1. amorphous La46Ti29Si25 oxide: ML-DFT (r2SCAN) (remark: a learned potential made the glass) formation energy -3.4 eV/atom